{"formula": "Be4H7Cl", "sg": "Pmn21", "xc": "ML-r2SCAN shifted to the HSE06 gap", "estimated absorption threshold measured from the band-gap energy [eV]": 0.251}
{"formula": "SnRb4S4", "sg": "P21/c", "xc": "ML-r2SCAN + SOC", "VB spin splitting [meV]": 0.00}
{"formula": "CrTa2ThRb2O11", "sg": "P-3m1", "xc": "ML-DFT (r2SCAN)", "estimated volume deformation potential of the minimum direct band gap [eV]": -1.66}
{"formula": "C11H14ClNO3S", "sg": "P-1", "xc": "ML-r2SCAN + SOC", "valence-band spin-splitting coefficient α [eV Å]": 0.0000}